Values estimated by a neural network for materials that may not exist:

* HgS2Sr (#26): ML-r2SCAN meta-GGA electronic contribution to the dielectric constant from r2SCAN 5.98
* ScMoO3 (P21/c): ML-HSE06 hybrid DFT optical dielectric constant 5.66
* SrCaMg2Cd2P4 (C2/c): ML-r2SCAN and r2SCAN+rVV10 optical dielectric constant 8.3
* antifluorite CMg2: ML-r2SCAN meta-GGA optical dielectric constant 7.88